Machine-learning estimates, not calculations

I41md NbP(103) on P4mm PbTiO3(100) by ML-estimated r2SCAN+rVV10 (remark: this method failed a lab check: work of separation) => ideal work of separation 1.1 J/m^2
CuAu(101)/Ta-ended tungsten carbide-type TaN(10−12) by ML-estimated r2SCAN+rVV10 (remark: this method has passed no lab check, and failed one on pairs that react) => ideal work of separation 3.58 J/m^2
Ti6O(10-10) (P-31c) covered by TbHg(110) (Pm-3m) by ML-estimated r2SCAN+rVV10 => ideal work of separation 2.96 J/m^2
Ag(001)/zinc blende-type BN(110) by ML-estimated r2SCAN+rVV10 (remark: this method failed its lab check) => ideal work of separation 0.97 J/m^2
P-3m1 CaZn2P2(0001) on P-3m1 Pd3P2S8(0001) by ML-estimated r2SCAN+rVV10 => ideal work of separation 0.18 J/m^2
B6P(0001) (R-3m) covered by AlN(0001)B (P6_3mc) by ML-estimated r2SCAN+rVV10 => ideal work of separation 5.17 J/m^2
LaH2(110) (Fm-3m) covered by CoB(210) (Pnma) by ML-estimated r2SCAN+rVV10 => ideal work of separation 2.04 J/m^2
TiO2(110) (P4_2/mnm) covered by YSb(100) (Fm-3m) by ML-estimated r2SCAN+rVV10 (remark: this method failed a lab check: work of separation) => ideal work of separation 0.99 J/m^2
ZrH2(101) (I4/mmm) covered by YbIn(110) (Pm-3m) by ML-estimated r2SCAN+rVV10 => ideal work of separation 1.8 J/m^2
Mg(0001)/Si-ended V3Si(111) by ML-estimated r2SCAN+rVV10 (remark: this method has passed no lab check, and failed one on pairs that react) => ideal work of separation 2.05 J/m^2
Be(0001) (P6_3/mmc) covered by Ni3Si(110) (Pm-3m) by ML-estimated r2SCAN+rVV10 => ideal work of separation 4.4 J/m^2
Pd3Te2(110) (Cmcm) covered by PtTe(0001) (R-3m) by ML-estimated r2SCAN+rVV10 => ideal work of separation 0.98 J/m^2